Estimates for ideal, clean interfaces

| Formula | Method | Remark | Result |
|---|---|---|---|
| orthorhombic CuSe₂(010)/orthorhombic CrB(111) interface | ML-estimated r²SCAN+rVV10 | - | work per unit area to separate the interface into two free surfaces 1.62 J/m2 |
| Tl(0001) on ZnTiO3(0001) (ilmenite structure) | ML-estimated r²SCAN+rVV10 | this method failed a lab check: a work of adhesion's change between two substrates | reversible work per unit area to separate the interface into two free surfaces 0.69 J/m2 |
| tetragonal Ta₂Ni(110)/hexagonal LaBr₃(11-20) interface | ML-estimated r²SCAN+rVV10 | this method failed a lab check: work of separation | work per unit area to separate the interface into two free surfaces 1.08 J/m2 |
| Pbam Y4C5(010) on Fdd2 Y3Ge5(010) | ML-estimated r²SCAN+rVV10 | - | work per unit area to separate the interface into two free surfaces 1.82 J/m2 |
| body-centered cubic W(110)/orthorhombic AuSn₄(001) interface | ML-estimated r²SCAN+rVV10 | - | work per unit area to separate the interface into two free surfaces 2.78 J/m2 |
| hexagonal Cd(10-11)/rhombohedral NaInS₂(10-11) interface | ML-estimated r²SCAN+rVV10 | this method failed a lab check: work of separation | work per unit area to separate the interface into two free surfaces 0.55 J/m2 |
| cubic PbF₂(110)/cubic Y₃Al₅O₁₂(110) interface | ML-estimated r²SCAN+rVV10 | - | work per unit area to separate the interface into two free surfaces 1.77 J/m2 |
| orthorhombic AuSn₄(010)/tetragonal BaHfN₂(001) interface | ML-estimated r²SCAN+rVV10 | this method failed a lab check: work of separation | work per unit area to separate the interface into two free surfaces 0.9 J/m2 |
| Fddd TiSi2(010) on I4/mmm TiAl3(112) | ML-estimated r²SCAN+rVV10 | - | work per unit area to separate the interface into two free surfaces 2.85 J/m2 |
| R-3m Bi2Se3(0001) on I-42d CuBSe2(110) | ML-estimated r²SCAN+rVV10 | - | work per unit area to separate the interface into two free surfaces 0.25 J/m2 |
| 3C-Ag(110)/hexagonal TiB₂(10-11) interface | ML-estimated r²SCAN+rVV10 | - | work per unit area to separate the interface into two free surfaces 2.18 J/m2 |
| R-3m PtCoO2(11-20) on P63/mmc Be(0001) | ML-estimated r²SCAN+rVV10 | - | work per unit area to separate the interface into two free surfaces 3.08 J/m2 |